Calculated results with some random noise added

Crystal  Case  Method  Remark  Result
alpha-quartz SiO2  vacant O site and Hf occupying one Si site side by side  approximate HSE06  -  0/-1 charge-state transition energy above the VBM 6.44 eV
m-ZrO2  interstitial O next to Nb occupying one Zr site  approximate HSE06  Nb_Zr–O_i(+1) is lower with its parts further apart  +1/-1 level, VBM-referenced 2.2 eV
monoclinic HfO2  nearest-neighbor pair of S replacing an O atom and a La_Hf substitution  approximate HSE06  the host may rearrange around La_Hf–S_O(+7); La_Hf–S_O(+7) may not be converged; La_Hf–S_O(+5) may not be converged; the host may rearrange around La_Hf–S_O(+5); a level of La_Hf–S_O may be missing  transition level above valence band (+7/+5) 0.38 eV
4H-SiC  single Be atom replacing Si immediately neighbouring a single P atom replacing Si  approximate HSE06  -  transition level above valence band (0/-1) 0.64 eV
2H-AlN  empty Al lattice site in the first coordination shell of one Zn atom in place of a host Al atom  approximate HSE06  Zn_Al–v_Al(-4) may not be converged; Zn_Al–v_Al can rearrange into a lower defect  -3/-4 thermodynamic level (from VBM) 3.75 eV
sapphire (Al2O3)  nearest-neighbour configuration of substitutional Cl on the O site and the C_Al substitutional defect  approximate HSE06  C_Al–Cl_O(-2) can rearrange into a lower defect; C_Al–Cl_O(-2) has rearranged away from the named sites; C_Al–Cl_O(-3) has rearranged away from the named sites; C_Al–Cl_O can rearrange into a lower defect  ε(-2/-3) − E_V 6.11 eV
zircon-type HfSiO4  Al replacing a Si atom next to a Si_Hf substitution  approximate HSE06  Al_Si–Si_Hf can rearrange into a lower defect  ε(-2/-3) referenced to the valence band edge 6.58 eV
silicon  Zn_Si-Li_i complex  approximate HSE06  -  0/-1 level relative to the VBM 0.28 eV